Machine-learning estimates, not calculations

ML-estimated r2SCAN+rVV10 predicts that hexagonal ZnO (10-10)/rhombohedral NaNO3 (10-14) has a work of separation of 0.8 J m⁻². ML-estimated r2SCAN+rVV10 gives Cd (0001) on Sc-terminated aluminium diboride-structured ScB2 (11−21) (remark: this method has passed no lab check, and failed one on pairs that react) a work of separation of 1.6 J m⁻².